Machine-learning estimates, not calculations

Within surrogate HSE06, Li on Ga's site next to interstitial H in zinc-blende GaAs [F-43m] is found to have a pair binding energy for Li_Ga′′ + H_i^• ⇌ (Li_Ga–H_i)′ (positive = bound) of 1.35 eV.